formula  space group  system  theory  remark  result
Ca1 O3 Sn2  Pnma  interstitial Ca  ML-HSE06  further charges may be stable  transition level above valence band (+1/0) 1.69 eV
Pt2 S6 Sn1  C2/m  substitutional F impurity at the S site, optimal growth conditions for forming the defect  ML-r2SCAN+rVV10 with HSE06 band edges  further charges may be stable  formation energy with Fermi level in mid gap 1.03 eV
Ni45Ta41La14 glass  -  -  ML-r2SCAN  a learned potential made the glass  density 11.65 g/cm³
B1 Co4 N3 Nd1  P1  -  ML-r2SCAN  -  bulk modulus 171 GPa
Cd2TeSe  Ama2  -  ML-HSE06  -  predicted band gap 1.42 eV
C28H20N2  P-1  -  ML-r2SCAN+rVV10  -  hole mass 5.1 m_e
Al1 Hf1 Si1(101) surface  Pnma  -  ML-PBEsol  -  work function 4.23 eV
Pt1 Si1 Ta4  P4/mbm  -  ML-r2SCAN  -  bulk modulus 238 GPa
amorphous Si14Sb8Te78  -  -  ML-r2SCAN+rVV10  a learned potential made the glass  formation energy 0.06 eV/atom
C3 Sc2 Ta2(201) surface  C2/m  -  ML-r2SCAN  -  surface energy 2.27 J/m2
amorphous Sn32Al28In22Ga18 oxide  -  -  ML-r2SCAN  a learned potential made the glass  static dielectric constant 12.9
ZnTe (001) covered by LaS  -  -  ML-r2SCAN  -  interface energy -0.17 J/m²
F6 Ge1 Sr1  P21/c  -  ML-r2SCAN  -  hole mass 14.0 m_e
ZnS (110) covered by TaNi3  -  -  ML-r2SCAN  -  interface energy 1.34 J/m²
interface of GaAsP (P content 18.75%) with Zn0.3125Cd0.4375Mg0.25S (substrate: In0.75Al0.25As(001))  -  -  ML-HSE06 + SOC  this method failed a lab check  electron barrier from the first layer into the second 0.21 eV
Au1 Ba2 Ge1 Si2  Pm  -  ML-r2SCAN  -  bulk modulus 55 GPa
Au1 O4 Ru1  I41/a  -  ML-r2SCAN  without LO-TO splitting  highest zone-center phonon 728 cm-1
amorphous Ni70Ta30  -  -  ML-r2SCAN  a learned potential made the glass  formation energy -0.14 eV/atom
N5 Ti2 W3  C2  -  ML-r2SCAN  -  formation energy -1.04 eV/atom
Nb7 Ni4 Te5  P4mm  -  ML-r2SCAN  -  bulk modulus 49.3 GPa
P6/mmm TaB2(10-12) on P4/mcc NbTe4(100)  -  -  ML-r2SCAN+rVV10  this method failed a lab check  work of separation 1.90 J/m²
As4 Be1 Ge2 Mg1  I-4  Mg-on-Ge antisite defect  ML-r2SCAN with HSE06 band edges  further charges may be stable  transition level above valence band (0/-1) 0.04 eV
Ge1 Ir1 Rh6 Y8(010) surface  P1  -  an ML model of the study of adsorption in HSE06 (starting from r2SCAN's structures)  -  adsorption energy of H by HSE06 -0.98 eV
SmBi2P3O12  Aem2  -  ML-r2SCAN  -  electronic permittivity by r2SCAN 3.54
SnS monolayer on a 1T-TaSe2 electrode  -  -  ML-r2SCAN+rVV10  -  unrelaxed work of separation 0.36 J/m²
P4/mmm TiAl(001) on Fm-3m KH(100)  -  -  ML-r2SCAN+rVV10 with HSE06 band edges  this method failed a lab check  electron barrier 0.50 eV
TaN (10-11) [P-62m]/MnTe (10-12), coincidence cell 2  -  -  ML-r2SCAN+rVV10  this method failed a lab check  work of separation 1.49 J/m²
Li3BN2  P21/c  B on N's site, in the growth that favours it most  ML-r2SCAN with HSE06 band edges  further charges may be stable  formation energy with Fermi level in mid gap 3.29 eV
Mg1 O6 Ta2  Pc  -  ML-r2SCAN+U  -  predicted band gap 3.81 eV
CaS (100)/CuGaSe2 (110) junction, coincidence cell 2  -  -  ML-r2SCAN+rVV10 with HSE06 band edges  -  valence offset (film less substrate) -1.24 eV
Ag1 Rh2 S4 Si1  I-42m  -  ML-r2SCAN  -  predicted band gap 0.00 eV
Mn1 Nb1(210) surface  Pm-3m  -  ML-r2SCAN  -  surface energy 3.21 J/m2